compound & space group & case & theory & remark & result \\
\hline
Ba3SrCa2Te6 & I-42m & temperature: 300 & ML-r2SCAN+rVV10 & - & lattice contribution to the thermal conductivity at 300 K (directional average, single isotope per element, r2SCAN + BTE) 3.2 W m-1 K-1 \\
In0.875Ga0.125As/MgSe on In0.75Al0.25As(001) & - & - & ML-HSE06 + SOC & this method failed a lab check & electron barrier from In0.875Ga0.125As into MgSe 1.3 eV \\
Ca3ScAlSi3O12 & Ia-3 & - & ML-r2SCAN+U & - & E_f -3.4 eV atom⁻¹ \\
amorphous Ag35Se65 & - & - & ML-r2SCAN+rVV10 & a learned potential made the glass & Young's modulus E 31 GPa \\
Sr4Al4O11 & P1 & - & ML-DD-r2SCANH & - & predicted energy band gap 6.9 eV \\
LaAl0.25Y0.75O3/PbZr0.5Ti0.5O3 heterojunction (substrate: KNbO3(001)) & - & - & an ML model of a dielectric-dependent hybrid + SOC & this method failed a lab check & electron barrier from LaAl0.25Y0.75O3 into PbZr0.5Ti0.5O3 -2.6 eV \\
amorphous Se83Sc17 oxide & - & - & an ML model of a learned potential & - & ρ_mass 3.7 g/cm^3 \\
ScErPdPt & F-43m & - & ML-r2SCAN & - & shear modulus μ 37 GPa \\